Estimates from a network trained on simulations (not first-principles results).

crystal & space group & theory & total (electronic + ionic) dielectric constant \\
\hline
BYSe3 & R3c, no. 161 & ML-r²SCAN & 12.0 \\
CaSb4Se7 & P-3m1 & ML-r2SCAN and r2SCAN+rVV10 & 92 \\
Al2Zn5In2S11 & I-4m2, no. 119 & ML-r²SCAN & 8.7 \\
Ni15ZnO16 & P4/mmm, no. 123 & ML-r²SCAN & 12.7 \\